Predictions of a model fitted to DFT (not calculations).

According to ML-r2SCAN, Ba3GaN3 in No. 176 has a summed IR intensity ΣI_IR of 6770 km/mol.